Surrogate-model predictions

When Pt(110) grown on Ti2Se(100) is calculated with ML-r2SCAN+rVV10, the interfacial work of separation is 5.09 J/m2.

When Ba2Nb5O9(001) grown on PdCoO2(0001) is calculated with ML-r2SCAN+rVV10, the interfacial work of separation is 3.57 J/m2.

When Ti5Si3(10-10) grown on Ti2Se(100) is calculated with ML-r2SCAN+rVV10, the interfacial work of separation is 3.34 J/m2.

When FeRh(100) grown on YH2(110) is calculated with ML-r2SCAN+rVV10, the interfacial work of separation is 2.21 J/m2.